Estimates for ideal, clean interfaces

When AuZn (110) (Pm-3m) on top of SnO2 (110) (P42/mnm) is calculated with surrogate r2SCAN+rVV10 (remark: this method failed a lab check: work of separation), the interface separation energy is 1.5 J m⁻².

We ran surrogate r2SCAN+rVV10 on BaNb4O6 (100) (P4/mmm) on top of Co2MnGe (100) (Fm-3m) and found that its interface separation energy is 3.97 J m⁻².